Q: What does ML-r²SCAN+rVV10 with HSE06 band edges give for CuZn(110) on MgAl2O4(001) (spinel structure)?
A: The electron barrier is 3.49 eV.

Q: What does ML-r²SCAN+rVV10 with HSE06 band edges give for rhombohedral trifluoride-structured AlF₃(01−12) covered by Sn(100)?
A: The electron barrier is 1.61 eV.